Rough figures, taken from calculations and perturbed at random

approximate HSE06 gives substitutional Ge on the La site and the F_O substitutional defect side by side in hexagonal La2O3 (space group P-3m1) (remark: the host may rearrange around F_O–Ge_La(-2)) a CBM-referenced depth of ε(0/-2) of 1.04 eV.

approximate HSE06 gives interstitial C next to interstitial C in c-Si an energy of the 0/-1 transition below the conduction band bottom of 0.05 eV.